Calculated results with some random noise added

Within approximate HSE06, an In atom occupying a Si site beside C replacing a Si atom in silicon is found to have a Fermi-level-dependent binding energy at the valence band's top of 0.61 eV. Within approximate HSE06, a complex of S at an O site and a V_Ga vacancy in β-Ga2O3 (remark: S_O–v_Ga can rearrange into a lower defect; v_Ga can rearrange into a lower defect) is found to have a neutral-state association energy of 3.91 eV. Within approximate HSE06, the N_C substitutional defect in the first coordination shell of the C monovacancy in 4H-SiC (space group P63mc) is found to have an association energy for N_C(+1) + v_C(+1) → N_C–v_C(+2) of 0.16 eV. The Fe interstitial carrying total charge +2 in SiO2 (α-quartz, unpaired electrons: 4) was studied in approximate r2SCAN, where its kinetic barrier to long-range diffusion (along [0 0 1]) equals 0.16 eV. Within approximate HSE06, C at an O site next to N in place of one O atom in monoclinic HfO2 (space group P21/c) (remark: a level of C_O–N_O may be missing) is found to have a +3/+2 thermodynamic level below the CBM of 2.45 eV. Interstitial Zn diffusion in WS2 (space group P63/mmc) (bulk 2H, charge 0) was studied in approximate r2SCAN, where its migration enthalpy (within the (0 0 1) plane) equals 1.45 eV. The O_C-O_C pair in diamond was studied in approximate HSE06, where its 0/-1 level relative to the VBM equals 3.82 eV. Within approximate r2SCAN, the Sc_Ti-V_Ti pair in charge state -5 in TiO2 (anatase) (remark: The guest and the vacancy have formal charges of one sign, so they may repel, and be kept together only by the definition) is found to have a migration enthalpy (within the (1 0 -1) plane) of 2.36 eV. Within approximate HSE06, the Sc_Ga substitutional defect directly beside the C-on-Ga substitution in wurtzite GaN is found to have a binding energy, neutral complex from neutral partners of 0.64 eV. Interstitial indium diffusion in AlAs (space group F-43m) (zinc-blende, charge +3) was studied in approximate r2SCAN, where its diffusion barrier (in all three dimensions) equals 1.75 eV. Within approximate HSE06, interstitially diffusing H in charge state +1 in CdTe (zinc-blende) is found to have a migration barrier (in all three dimensions) of 0.75 eV. A complex of substitutional lanthanum on the aluminum sublattice and zirconium at an aluminum site in α-Al2O3 (space group R-3c) was studied in approximate HSE06, where its pair binding energy at total charge 0 equals 0.09 eV. A F interstitial beside substitutional Al on the Ge sublattice in germanium was studied in approximate HSE06, where its transition level above valence band (0/-2) equals 1.18 eV. Within approximate HSE06, a complex of Be substituting for Al and an Y_Al substitution in w-AlN (remark: the host may rearrange around Be_Al–Y_Al(+1)) is found to have a +1/0 thermodynamic level (from VBM) of 0.68 eV. Interstitial copper diffusion in BN (space group P63/mmc) (hexagonal, charge 0, unpaired electrons: 1) was studied in approximate r2SCAN, where its migration barrier (within the (0 0 1) plane) equals 0.09 eV. Substitutional Mg on the Si site next to one C atom in place of a host N atom in β-Si3N4 was studied in approximate HSE06 (remark: C_N–Mg_Si can rearrange into a lower defect), where its binding energy (positive if they attract) (C_N(+1) + Mg_Si(0) → C_N–Mg_Si(+1)) equals 1.47 eV.